Surrogate-model predictions

{"compound": "K2S(110) [Fm-3m]/SiC2N4(110) [Pn-3m] interface", "method": "surrogate r2SCAN+rVV10", "work of interfacial separation [J/m²]": 0.5}
{"compound": "Be(0001) [P63/mmc]/Hf2S(10-10) [P63/mmc] interface", "method": "surrogate r2SCAN+rVV10", "work of interfacial separation [J/m²]": 2.3}
{"compound": "NiSb(10-10) [P63/mmc]/NdB6(111) [Pm-3m] interface", "method": "surrogate r2SCAN+rVV10", "work of interfacial separation [J/m²]": 1}
{"compound": "Sc5Ge3(10-10) [P63/mcm]/Li(110) [Im-3m] interface", "method": "surrogate r2SCAN+rVV10", "work of interfacial separation [J/m²]": 1.6}
{"compound": "Rh(110) [Fm-3m]/NbIr3(111) [Pm-3m] interface", "method": "surrogate r2SCAN+rVV10", "work of interfacial separation [J/m²]": 4.8}
{"compound": "R-3m PtCoO2(0001) on Pm-3m Ni3Si(111)", "method": "surrogate r2SCAN+rVV10", "work of interfacial separation [J/m²]": 5.4}
{"compound": "Ce(111) on TaB(101) (CrB structure)", "method": "surrogate r2SCAN+rVV10", "remark": "this method has passed no lab check, and failed one on pairs that react", "work of separation (WoS) [J/m²]": 3.5}